## Mg₆Li₈TeN₆ (P1̄), Te interstitial
ML-r2SCAN with HSE06 band edges results
remark: further charges may be stable
transition level above valence band (0/-1): 2.16 eV

## TiZn₂O₄ (P4₃22), Al on the Ti site
ML-r2SCAN with HSE06 band edges results
remark: further charges may be stable
transition level above valence band (0/-1): 0.82 eV

## Hf₇Ca₂O₁₆ (R3̄), W on the Hf site
ML-r2SCAN with HSE06 band edges results
remark: further charges may be stable
transition level above valence band (0/-1): 4.80 eV

## Ag₅LaBa₂S₆ (C2/m), K on the Ba site
ML-r2SCAN with HSE06 band edges results
remark: further charges may be stable
transition level above valence band (0/-1): 0.04 eV

## Rb2MgBr4 (Cmmm), Br vacancy
ML-r2SCAN with HSE06 band edges results
remark: further charges may be stable
transition level above valence band (0/-1): 4.62 eV

## Ga₂LuO₅ (Pbcn), Zn on the O site
ML-HSE results
remark: further charges may be stable
transition level above valence band (0/-1): 3.49 eV

## Ag2CdGeTeO3 (Cm), Ag vacancy
ML-r2SCAN+rVV10 with HSE06 band edges results
remark: further charges may be stable
transition level above valence band (0/-1): 0.21 eV

## Ta₂BaO₆ (C2/c), W on the Ta site
ML-HSE results
remark: further charges may be stable
transition level above valence band (0/-1): 4.28 eV

## Al₂O₃ (Pbcn), Sc on the Al site
ML-r2SCAN with HSE06 band edges results
remark: further charges may be stable
transition level above valence band (0/-1): 7.08 eV

## Sr₂Sc₂B₄O₁₁ (C2/c), Sr antisite on the Sc site
ML-r2SCAN with HSE06 band edges results
remark: further charges may be stable
transition level above valence band (0/-1): 1.30 eV

## SiO₂ (P2₁/c), O antisite on the Si site
ML-HSE results
remark: further charges may be stable
transition level above valence band (0/-1): 3.69 eV

## NiMg₂LiH₇ (P6₃/mmc), Sc on the Mg site
ML-HSE results
remark: further charges may be stable
transition level above valence band (0/-1): 2.95 eV

## NbO₅As (P4/n), Hf on the Nb site
ML-DD-RSH-CAM results
remark: further charges may be stable
transition level above valence band (0/-1): 2.45 eV

## DyPS₄ (I4₁/acd), Mg on the Dy site
ML-r2SCAN with HSE06 band edges results
remark: further charges may be stable; 4f levels left out
transition level above valence band (0/-1): 0.86 eV

## TbLiO₂ (P2₁/c), N on the O site
ML-r2SCAN with HSE06 band edges results
remark: further charges may be stable; 4f levels left out
transition level above valence band (0/-1): 2.23 eV

## Al₂BaTe₄ (P4/nbm), Te antisite on the Al site
ML-r2SCAN+rVV10 with HSE06 band edges results
remark: further charges may be stable
transition level above valence band (0/-1): 1.40 eV

## SnAl₃K₄BP₆ (P6₄), Be on the B site
ML-HSE results
remark: further charges may be stable
transition level above valence band (0/-1): 0.33 eV

## Ga₅P₃Se₃ (Pmm2), Mn on the Ga site
ML-HSE results
remark: further charges may be stable
transition level above valence band (0/-1): 0.22 eV

## Ga₂MgSiP₄ (I4̄2m), Si-site vacancy
ML-r2SCAN with HSE06 band edges results
remark: further charges may be stable
transition level above valence band (0/-1): 1.81 eV

## Cu₆BaGe₂S₈ (Pbcm), Cu antisite on the Ge site
ML-r2SCAN with HSE06 band edges results
remark: further charges may be stable
transition level above valence band (0/-1): 0.84 eV

## Bi2Te2S (R-3m), As on Bi's site
ML-r2SCAN+rVV10 with HSE06 band edges results
remark: further charges may be stable
transition level above valence band (0/-1): 0.92 eV

## CuBiS₂ (Pnma), Cu-site vacancy
ML-r2SCAN with HSE06 band edges results
remark: further charges may be stable
transition level above valence band (0/-1): 0.00 eV

## BeCN₂ (I4̄2d), Co on the Be site
ML-HSE results
remark: further charges may be stable
transition level above valence band (0/-1): 4.00 eV

## double perovskite PtZnLa₂O₆, Li on the Zn site
ML-r2SCAN with HSE06 band edges results
remark: further charges may be stable
transition level above valence band (0/-1): 0.37 eV